Estimated by a model fitted to DFT

formula  system  method  result
4H-SiC  C atom occupying a Si site next to F replacing a Si atom  ML-estimated HSE06  binding energy of the neutral pair 1.06 eV
polar orthorhombic HfO2  Se on the O site paired with Ta substituting for Hf  estimated HSE06  pair binding energy at total charge +7 -0.74 eV